| crystal | space group | system | theory | remark | result |
|---|---|---|---|---|---|
| HgPtSeO6 | P-31c, No. 163 | - | ML-r²SCAN+U | - | rigidity modulus 42.8 GPa |
| TiTaRe2 | Fm-3m, No. 225 | - | ML-r2SCAN meta-GGA | - | plasma energy ħω_p 6.73 eV |
| CeV4HgMoO15 | P21212, No. 18 | - | ML-r²SCAN+D4 | without LO-TO splitting | ω_max(Γ) 1019 cm⁻¹ |
| HBr3O8 | P21/c | - | ML-r²SCAN+rVV10 | - | electron band mass 1.94 m_0 |
| Pm-3m KZnF3(100) on I-4 ZnGa2S4(100) | - | - | ML-r²SCAN+rVV10 with HSE06 band edges | - | hole barrier from KZnF3 into ZnGa2S4 0.34 eV |
| β-Ga2O3(010)/PdSn interface | - | - | ML-r²SCAN with HSE06 band edges | this method failed a lab check | Ec − EF at the interface 0.98 eV |
| (111)-oriented In3Sn surface | Pm-3m, No. 221 | - | ML-r2SCAN meta-GGA | - | CH3 adsorption energy (r2SCAN) 1.16 eV |
| monolayer MoSe2 on Ti3C2Cl2 | - | - | ML-r²SCAN+rVV10 | - | Wad (unrelaxed) 0.28 J/m2 |
| HfTiO4 | P2/c, No. 13 | - | ML-r2SCAN meta-GGA | - | electronic dielectric permittivity εel (r2SCAN meta-GGA) 5.45 |
| BS | R-3m, No. 166 | H(i) defect | ML-r²SCAN+rVV10 with HSE06 band edges | further charges may be stable | (+1/0) defect level above the top of the valence band 1.47 eV |
| YPtFeO6 | P-31c, No. 163 | - | ML-r2SCAN meta-GGA | - | bulk modulus B 158 GPa |
| Hf | P63/mmc, No. 194 | dilute W dopant | ML-r2SCAN meta-GGA | - | impurity solution energy relative to its pure element 1.38 eV |
| β-(AlxGa1−x)2O3 (x = 0.75)–β-(InxGa1−x)2O3 (x = 0.125) heterointerface (substrate: β-Al1.25Ga0.75O3(001)) | - | - | an ML model of a dielectric-dependent hybrid + spin-orbit coupling | this method failed a lab check | electron barrier from β-Al1.5Ga0.5O3 into β-In0.25Ga1.75O3 -1.65 eV |
| amorphous Ge13.4W12.5Bi3.9O70.2 | - | - | ML-r²SCAN with HSE06's shift | a learned potential made the glass; this method failed a lab check | predicted optical band gap (Tauc) 4.26 eV |
| Ti2Zn2SC3 | P63/mmc | - | ML-r2SCAN meta-GGA | - | enthalpy of formation -0.50 eV/atom |
| Ca8As5Br | I-4, No. 82 | - | ML-G0W0 with spin-orbit coupling | - | predicted Eg 2.48 eV |
| ErSI | Pmmn, No. 59 | - | ML-HSE06 hybrid DFT | - | high-frequency dielectric constant ε∞ 4.46 |
| Co15Ni2Sn | Cmcm | (010) surface | ML-r2SCAN meta-GGA | - | NH3 adsorption energy (r2SCAN) -0.72 eV |
| Y6Ga2Sb3As3Se21 | P21/c | - | ML-r²SCAN+rVV10 | - | hole eff. mass 1.76 m_0 |
| Ba6SrZr(BO3)6 | R-3, No. 148 | V(B) defect | ML-HSE06 hybrid DFT | further charges may be stable | (0/−1) defect level above the top of the valence band 2.30 eV |
| Li2MgBr4 | Cmmm, No. 65 | Se(Br) defect | ML-r²SCAN with HSE06 band edges | further charges may be stable | (0/−1) defect level above the top of the valence band 1.96 eV |
| Fe2Si4O11 | P-1 | - | ML-r²SCAN+U, with HSE06's ε∞ | - | low-frequency dielectric constant 5.92 |
| BaLa2Y2O7 | P42/mnm | La on Ba's site | ML-HSE06 hybrid DFT | further charges may be stable | (+1/0) defect level above the top of the valence band 4.92 eV |
| (0001)-oriented YPtSbO6 surface | P312, No. 149 | - | ML-r2SCAN meta-GGA | - | specific surface energy 1.49 J/m2 |